Estimates, from a fitted model

# ML-estimated bandgap [electron volts]; ML-estimated Young modulus [GPa]; ML-estimated thermal conductivity k [W/(cm K)]; ML-estimated Debye temperature [kelvins]
SnAg2(IrS3)2 is 1.1 76 0.014 218
Cs3Ag9(PS4)4 is 2.7 31.2 0.0030 187
Na0.08K0.92Ag2PS4 is 2.9 38.2 0.0049 222
KEu2Cl5 is 3.4 34.5 0.011 206
Ag10Mn2Sb4Se13 is 1.2 32.5 0.0027 148
La0.48Y0.16In0.13Ga0.23N is 2.2 162 0.020 394
Sr5Hf2N6 is 1.8 114 0.023 330
CsSmGeO4 is 5.2 82 0.017 305